Provenance: each value below was estimated by a machine-learned model emulating the named method, and none was calculated or measured. Some random noise has been added.

At the surrogate r²SCAN level, the best-site segregation energy (interface minus semiconductor interior) for an interface between NiGe (MnP type) and SiGe(110) containing the Se-on-Si substitution (remark: an idealized interface) is -1.9 eV.
The segregation energy (final minus initial energy as the dopant leaves the semiconductor interior for the best interface site) for a single Ti interstitial at the interface of MnSi on SiGe(001) (remark: an idealized interface), according to surrogate r²SCAN, is -1.79 eV.
For Ca(001) deposited over 11.5 atoms of Cl per square nanometre on B-terminated aluminium diboride-structured ZrB$_2$(0001) (remark: not checked against measurements), surrogate r²SCAN gives the work of separation after relaxation as about 1.9 J/m2.
Checked the surrogate HSE binding energy (positive if they attract) (between neutral defects) for a vacancy of La next to Ca on La's site in hexagonal La2O3 (P-3m1) and got -0.7 eV.
For a nearest-neighbor Ag_i–Mn_i pair in 3C-gallium phosphide, the surrogate HSE binding energy Eb (energy cost of separating the pair) for neutral pair from neutral constituents is 0.2 eV.
Surrogate HSE complex binding energy (> 0 is attractive) for neutral defects for a pair made of a S-on-Ge substitution and a Ca-on-Si substitution in zinc-blende Si0.5Ge0.5 (ordered mixed crystal): 3.07 eV.
The surrogate HSE binding energy (neutral defects, energy cost of separating the pair) for the Cl_i–Y_Ge complex in α-quartz germania (P3121) is 2.4 eV.
Based on surrogate HSE, the pairing energy (positive means attraction) for neutral pair from neutral constituents for substitutional nickel complexed with the fluorine interstitial in diamond cubic silicon is estimated at 0.9 eV.
With the surrogate HSE functional, the binding energy E$_b$ (neutral defects, energy released on pairing) for Y on Cu's site next to interstitial Li in Cu2O (Pn-3m) works out to 1.3 eV.
For a F–O defect pair (F_i–O_Ge) in zinc-blende Si0.5Ge0.5 (alloy in an ordered configuration), the surrogate HSE pairing energy (neutral pair from neutral constituents, energy released on pairing) is 2.4 eV.
Note that the surrogate HSE binding energy (positive if they attract) (between neutral defects) for a defect pair of lanthanum on the silicon site and fluorine on the carbon site in 3C-carborundum is 3.8 eV.
The surrogate r²SCAN functional places the relaxed work of separation (cost per unit area of detaching the film, with the impurity on the more favourable face) for W(110) on wurtzite-structured ZnO(10-10) with 8.0 atoms of Al per square nanometre trapped beneath the film (remark: not checked against measurements) at 1.95 J/m2.
The entry for one Zn atom in an interstitial position at the boundary between Si(110) and a film of NiSi$_2$ (fluorite type) (remark: an idealized interface) records the surrogate r²SCAN bulk-to-interface transfer energy (dopant energy at the best interface site minus that in the semiconductor) as -1.2 eV.
If surrogate r²SCAN is used for Al at a site normally held by Ge at an interface site in the PtSi/Ge(111) stack (remark: an idealized interface), the resulting bulk-to-interface transfer energy (dopant energy at the best interface site minus that in the semiconductor) is -1.14 eV.
The surrogate r²SCAN number for the interface segregation energy of one P atom in place of a host Si atom at the SiGe(110) face beneath a layer of Pt$_7$Cu (remark: an idealized interface) is about -1.0 eV.
In the surrogate r²SCAN description of In(101) on wurtzite-structured ZnO(10-10) with 8.5e14 B atoms per square centimetre trapped beneath the film (remark: not checked against measurements), the work of separation after relaxation is 1.16 J/m2.
Density functional theory with surrogate r²SCAN puts the dopant segregation energy (best interface site relative to the semiconductor interior, negative if the interface is preferred) for an interstitial O atom at the interface of TaB$_2$ on Si(001) (remark: an idealized interface) at about -0.38 eV.
We consider the complex formed by N replacing O and Sn replacing Al (N_O–Sn_Al) in theta-Al₂O₃, for which the surrogate HSE pair binding energy for neutral pair from neutral constituents (energy released on pairing) is 4.6 eV.
